None of the values below was calculated or measured; each is a machine-learned estimate of what the named method would yield. Some random noise has been added.

The ML-estimated r2SCAN+rVV10 interfacial work of separation for a film of Cu(001) on ZrO2-ended BaZrO3(001) (cubic perovskite structure) with 13.6 B atoms per square nanometre at the interface (remark: this method failed a lab check: a work of adhesion's change between two substrates) is 1.52 J/m².
The predicted neutral binding energy (referenced to the two isolated neutral defects, positive if pairing is favoured) for Si (Fd-3m) containing the Cl_i defect and an interstitial Na atom as nearest neighbours, using ML-estimated HSE06, is 1.28 eV.
Note that the ML-estimated r2SCAN relaxed separation energy per unit area for Au(001) in contact with In2O3(110) (bixbyite structure) across an interface containing 0.56 ML of B (remark: not checked against measurements) is about 1.06 J/m².
In ML-estimated HSE06, the pair dissociation energy (energy needed to split the neutral pair into isolated neutral defects) associated with the product of Nb at an interstitial site falling into a vacant Si site in SiGe is 2.3 eV.
Turning to S on a host lattice site in the first coordination shell of one S atom in place of a host Ge atom in Ge, the ML-estimated HSE06 complex binding energy (sum of the two neutral formation energies minus that of the neutral pair) amounts to about 2.0 eV.
[ML-estimated HSE06] The pairing energy (isolated neutral defects minus neutral pair, positive if bound) for the nearest-neighbour pair of interstitial W and S substituting for Si in Si is 0.95 eV.
The table lists the ML-estimated r2SCAN+rVV10 separation energy per unit area (after relaxation, impurity kept on the side that minimizes the energy) for the Ag(111)/LaAlO3(10-14) (rhombohedral perovskite structure) interface after the addition of an amount of Mg equivalent to 0.91 ML (remark: this method failed a lab check: a work of adhesion's change between two substrates) as 1.4 J/m2.
Property: association energy (energy released on pairing, with all species neutral); system: an extra Au atom between lattice sites and the Sb_As substitutional defect on neighbouring sites in zinc-blende GaAs; ML-estimated HSE06 value: 0.7 eV.
For the VSi2/Ge(110) heterointerface hosting substitutional Si (remark: an idealized interface), the interfacial dopant segregation energy expected from ML-estimated r2SCAN is 0.0 eV.
System: an extra Cr atom between lattice sites bound to the vacancy-centred ZnV cluster in Ge (Fd-3m); functional: ML-estimated HSE06; interstitial trapping energy (energy before capture minus energy after, neutral charge states throughout): 2.6 eV.
Using ML-estimated HSE06, we find that the pair binding energy (neutral charge states, negative if unbound) for a pair of adjacent defects in germanium comprising a single Fe atom replacing Ge and the Be_Ge substitutional defect is 0.09 eV.
Density functional theory with ML-estimated r2SCAN puts the impurity-modified work of separation for the interface between Cu(111) and B-ended aluminium diboride-type TaB2(0001) containing 10.8 atoms of Ti per square nanometre (remark: not checked against measurements) at 3.6 J/m².
We consider germanium containing W at an interstitial site attached to a cluster of two C substituted next to a vacancy, for which the ML-estimated HSE06 neutral-interstitial binding energy is about 5.00 eV.
For a system consisting of the Al interstitial and a single Ge atom replacing Zn on neighbouring sites in InGaZnO4 (P2/m), the ML-estimated HSE06 neutral binding energy (referenced to the two isolated neutral defects, positive if pairing is favoured) is -0.8 eV.
Applied to the Ni2Si/SiGe(001) interface with an interstitial Ti atom (remark: an idealized interface), ML-estimated r2SCAN gives the dopant segregation energy (best interface site relative to the semiconductor interior, negative if the interface is preferred) as -2.1 eV.
